Surrogate-model predictions

Within ML-HSE, a pair made of S replacing C and Sc replacing C in β-carborundum (remark: shallow levels aren't counted) is found to have a transition level above valence band (+3/+2) of 0.46 eV.